Properties predicted by machine learning.

Task: estimate the ML-r2SCAN+rVV10 result for hexagonal Na3Ca3GaSb4 (space group P6_3mc, hexagonal) (temp. 300 K).
Answer: lattice thermal conductivity without isotope scattering 0.92 W/(m K)

Task: estimate the ML-r2SCAN+rVV10 result for orthorhombic Na2NiS2 (space group Cmc2_1, orthorhombic) (temperature: 300).
Answer: direction-averaged phonon thermal conductivity of the isotopically pure crystal at 300 K from the Boltzmann transport equation with r2SCAN 3.3 W/(m K)

Task: estimate the ML-r²SCAN result for GaSiAsO5 (space group P21) (at 300 K).
Answer: lattice thermal conductivity without isotope scattering 2.64 W/(m K)

Task: estimate the ML-r2SCAN+rVV10 result for trigonal Mg10(CN2)9BrCl (space group P-3m1, trigonal).
Answer: direction-averaged phonon thermal conductivity of the isotopically pure crystal at 300 K from the Boltzmann transport equation with r2SCAN 8.1 W/(m K)

Q: What does ML-r2SCAN+rVV10 give for triclinic Cs2SiGeSe5 (space group P1, triclinic) (temp. 300 K)?
A: The lattice thermal conductivity without isotope scattering is 0.38 W/(m K).

Q: What does ML-r2SCAN+U give for triclinic Li8Fe4O11 (space group P1, triclinic) (temp. 300 K)?
A: The lattice thermal conductivity without isotope scattering is 4.2 W/(m K).

Task: estimate the ML-r²SCAN result for orthorhombic Cd3ZnO4 (space group Pmn2_1, orthorhombic).
Answer: direction-averaged phonon thermal conductivity of the isotopically pure crystal at 300 K from the Boltzmann transport equation with r2SCAN 7.2 W/(m K)

Q: What does ML-r2SCAN+rVV10 give for orthorhombic CuCdSeI (space group Pna2_1, orthorhombic) (temp. 300 K)?
A: The lattice thermal conductivity without isotope scattering is 0.92 W/(m K).

Q: What does ML-r²SCAN give for triclinic Ac2Si2O7 (space group P1, triclinic) (temp. 300 K)?
A: The lattice thermal conductivity without isotope scattering is 1.53 W/(m K).

Q: What does ML-r²SCAN give for triclinic Sr3Ca2ZnSe3S3 (space group P-1, triclinic) (temp. 300 K)?
A: The lattice thermal conductivity without isotope scattering is 2.93 W/(m K).

Q: What does ML-r²SCAN give for CaAl2H2O5 (space group Pmna) (temperature: 300)?
A: The direction-averaged phonon thermal conductivity of the isotopically pure crystal at 300 K from the Boltzmann transport equation with r2SCAN is 8.1 W/(m K).

Task: estimate the ML-r²SCAN result for hexagonal YCoTeO6 (space group P6_322, hexagonal) (temperature: 300).
Answer: direction-averaged phonon thermal conductivity of the isotopically pure crystal at 300 K from the Boltzmann transport equation with r2SCAN 16.5 W/(m K)

Q: What does ML-r2SCAN+rVV10 give for orthorhombic Sr2PtN2 (space group Cmc2_1, orthorhombic) (temperature: 300)?
A: The direction-averaged phonon thermal conductivity of the isotopically pure crystal at 300 K from the Boltzmann transport equation with r2SCAN is 6.9 W/(m K).

Task: estimate the ML-r²SCAN result for tetragonal Sr3Sc2O5Se (space group P4/mmm, tetragonal) (temperature: 300).
Answer: direction-averaged phonon thermal conductivity of the isotopically pure crystal at 300 K from the Boltzmann transport equation with r2SCAN 3.19 W/(m K)

Q: What does ML-r2SCAN+rVV10 give for monoclinic Sn3BiRh2Br10F5 (space group P2_1, monoclinic) (temp. 300 K)?
A: The lattice thermal conductivity without isotope scattering is 0.42 W/(m K).

Q: What does ML-r²SCAN give for orthorhombic Zn2InTaN4 (space group Pmn2_1, orthorhombic) (temp. 300 K)?
A: The lattice thermal conductivity without isotope scattering is 34 W/(m K).

Q: What does ML-r2SCAN+rVV10 give for triclinic MnSi4P5 (space group P1, triclinic) (temp. 300 K)?
A: The lattice thermal conductivity without isotope scattering is 29.0 W/(m K).

Q: What does ML-r2SCAN+rVV10 give for tetragonal CaTl3CdPtCl11 (space group I4_1/a, tetragonal)?
A: The direction-averaged phonon thermal conductivity of the isotopically pure crystal at 300 K from the Boltzmann transport equation with r2SCAN is 0.36 W/(m K).

Task: estimate the ML-r²SCAN result for ScO(OH) (space group Pmn21) (at 300 K).
Answer: lattice thermal conductivity without isotope scattering 15.4 W/(m K)

Q: What does ML-r2SCAN+U give for orthorhombic Y6Mg5Sc4Si5O30 (space group Pca2_1, orthorhombic) (temp. 300 K)?
A: The lattice thermal conductivity without isotope scattering is 2.84 W/(m K).

Task: estimate the ML-r²SCAN result for tetragonal HoAgTe2 (space group P-42_1m, tetragonal).
Answer: direction-averaged phonon thermal conductivity of the isotopically pure crystal at 300 K from the Boltzmann transport equation with r2SCAN 1.08 W/(m K)

Task: estimate the ML-r2SCAN+U result for orthorhombic Sr2Fe13O17 (space group Pbam, orthorhombic) (temp. 300 K).
Answer: lattice thermal conductivity without isotope scattering 2.92 W/(m K)

Task: estimate the ML-r²SCAN result for trigonal FrKNaBi (space group P-3m1, trigonal) (temp. 300 K).
Answer: lattice thermal conductivity without isotope scattering 0.60 W/(m K)

Task: estimate the ML-r2SCAN+rVV10 result for monoclinic HfTeS4 (space group P2/m, monoclinic).
Answer: direction-averaged phonon thermal conductivity of the isotopically pure crystal at 300 K from the Boltzmann transport equation with r2SCAN 4.4 W/(m K)